ML-hybrid DFT (HSE06) predicts that Na4Ag2MnCl8 [I4/mmm] has a predicted band gap with spin-orbit coupling of 3.47 eV.